Provenance: each value below was estimated by a machine-learned model emulating the named method, and none was calculated or measured. Some random noise has been added.

For a system consisting of a substitutional selenium impurity at the silicon site next to palladium in an interstitial position in zinc blende Si0.5Ge0.5 (chemically ordered alloy), the surrogate HSE binding energy of the complex (positive = bound) for neutral defects is 0.8 eV.
The surrogate r2SCAN+rVV10 result for the relaxed work of separation (impurity left on the energetically preferred surface) of B-ended VB$_{2}$ (0001) covered first with O at an areal density of 9.3 nm^-2 and then with Ir (111) (remark: this method has passed no lab check, and failed one on pairs that react) is 0.6 J/m².
Surrogate r²SCAN relaxed work of separation (impurity left on the energetically preferred surface) for Mo (110) bonded to LaAlO$_{3}$ (10$\bar{1}$4) with C at 0.58 monolayer coverage in between (remark: not checked against measurements): about 0.8 J/m².
Checked the surrogate HSE interstitial binding energy (relative to the existing neutral cluster and a distant neutral interstitial, positive if bound) for the complex formed when the Mn interstitial joins a complex of one vacancy and one C on adjoining lattice sites in diamond-cubic germanium (Fd-3m, No. 227) and got 4.51 eV.
For a single Se atom replacing Si located at the Si (110)/ScIr (relaxed from COD 1537629) boundary (remark: an idealized interface), we find the surrogate r²SCAN dopant segregation energy (positive if the dopant prefers the semiconductor interior to every interface site) to be -2.5 eV.
The surrogate HSE result for the binding energy (positive if they attract) (between neutral defects) of Sc at the Si position next to the Zr interstitial in zinc-blende Si0.5Ge0.5 (alloy in an ordered configuration) is 2.05 eV.
This section concerns the Ir (111)/Al-ended Ti$_{3}$AlC$_{2}$ (0001) interface after the addition of Mn at 10.5 atoms per nm² (remark: not checked against measurements), whose relaxed film-substrate work of separation in surrogate r²SCAN is about 3.97 J/m².
The surrogate HSE value of the binding energy (positive if they attract) (between neutral defects) for the Zr interstitial next to the Na interstitial in zinc blende SiGe (ordered alloy) is about 0.8 eV.
The predicted binding energy (positive if they attract) (between neutral defects) for Ca on Ti's site next to interstitial Mn in anatase TiO2 (I41/amd), using surrogate HSE, is about 4.6 eV.
